Surrogate-model predictions

With ML-predicted HSE06, we obtain for Ba on In's site next to Ba on In's site in zinc-blende InP [F-43m] (remark: shallow levels aren't counted) a (-/0) thermodynamic transition level below the conduction band edge of 0.83 eV.

With ML-HSE06, we obtain for a substitutional F impurity at the O site complexed with a substitutional Zr impurity at the Al site (F_O–Zr_Al) in θ-Al2O3 a binding energy E_b (> 0 is attractive) for neutral defects of 1.72 eV.